Neural-network predictions for possibly hypothetical materials

Au₆GaIn₂ (P3̄m1)
functional: ML-r²SCAN
13 component of the elastic stiffness tensor in Voigt notation: 86 GPa

N₄S₁₃V₂ (P1̄)
functional: ML-r2SCAN+rVV10 shifted to the HSE06 gap
refractive index n (λ → ∞): 2.4